Machine-learning estimates, not calculations

{"compound": "MgB₂ (0001) covered by WB (001)", "method": "ML-predicted r²SCAN+rVV10", "work of separation per unit area [J/m²]": 4.68}